Predictions of a model fitted to DFT for materials that may not exist:

Q: What does ML-r²SCAN+U give for the (1 1 0) face of copper(II) fluoride (P42/mnm, No. 136) (from the bulk band edges)?
A: The CBM depth below vacuum is 5.88 eV.

Task: estimate the ML-DFT-HSE06 result for the (0 1 0) face of Ba3InN3 (Imm2, No. 44) (from the bulk band edges).
Answer: CBM depth below vacuum 1.66 eV

Task: estimate the ML-DFT-r2SCAN result for the (1 1 0) face of Ca2MgSi2Se7 (P-421m, No. 113) (from the bulk band edges).
Answer: CBM depth below vacuum 3.49 eV

Task: estimate the ML-DFT-HSE06 result for the (1 0 0) face of CdLa2MoO6 (P21/c, No. 14) (from the bulk band edges).
Answer: CBM depth below vacuum 2.18 eV

Task: estimate the ML-DFT-r2SCAN result for the (110) surface of Na2HgSiTeS3 (Cm) (from the bulk band edges).
Answer: CBM depth below vacuum 3.21 eV

Task: estimate the ML-DFT-HSE06 result for the (1 0 2) face of AlInS2 (Pnma, No. 62) (from the bulk band edges).
Answer: CBM depth below vacuum 3.73 eV

Q: What does ML-DFT-HSE06 give for the (0 0 1) face of chalcopyrite silver gallium telluride (from the bulk band edges)?
A: The CBM depth below vacuum is 4.09 eV.

Task: estimate the ML-DFT-HSE06 result for the (0 1 0) face of HfVO4 (P2/c, No. 13) (from the bulk band edges).
Answer: CBM depth below vacuum 4.80 eV